C22H42 in P-1, No. 2 was studied in ML-r²SCAN, where its static dielectric constant equals 3.73. Within ML-r²SCAN, WAl3MgN5 in C2221, No. 20 is found to have a static dielectric constant of 11.3. Mg2Ni(OH)6 in P21/c was studied in ML-r2SCAN+U, with HSE06's ε∞, where its static dielectric constant equals 7.2. Within ML-r2SCAN+U and HSE06, YMn3B4O12 in R3, No. 146 is found to have a static dielectric constant of 11.3. CsKSc4F14 in Cmmm was studied in ML-r²SCAN, where its static dielectric constant equals 8.7. Within ML-r2SCAN+U and HSE06, GaAgO2 in R-3m, No. 166 is found to have a static dielectric constant of 9.9. Within ML-r²SCAN, Al4La6O15 in R3 is found to have a static dielectric constant of 31.6. Within ML-r2SCAN+U and HSE06, InMnF5 in P4/nbm, No. 125 is found to have a static dielectric constant of 8.3. NaTaO3 in P-1 was studied in ML-r²SCAN, where its static dielectric constant equals 11.3. NiCN2 in P63/mmc was studied in ML-r2SCAN+U and HSE06, where its static dielectric constant equals 10.1. In14SrBa7O29 in Pna21, No. 33 was studied in ML-r2SCANh, where its static dielectric constant equals 15.0. Pb2Tl2O3 in R-3m, No. 166 was studied in ML-PBEsol+U, where its static dielectric constant equals 25.5. Within ML-r2SCAN+U and HSE06, Mn2Na7K7O9 in P2, No. 3 is found to have a static dielectric constant of 9.9. OsZr7Se7SO32 in P-1, No. 2 was studied in ML-r2SCAN+D4, where its static dielectric constant equals 11.4. BaNa4YAgSe4S in P-1 was studied in ML-r2SCAN and r2SCAN+rVV10, where its static dielectric constant equals 12.4. Within ML-r2SCAN+U and HSE06, RbZnF4·2H2O in C2/c, No. 15 is found to have a static dielectric constant of 6.34.